Hg solute in Ag at 500 K by ML-r²SCAN → ΔG<sub>seg</sub> at grain boundaries -0.14 eV
I solute in Cu at 850 K by ML-r²SCAN → ΔG<sub>seg</sub> at grain boundaries -1.26 eV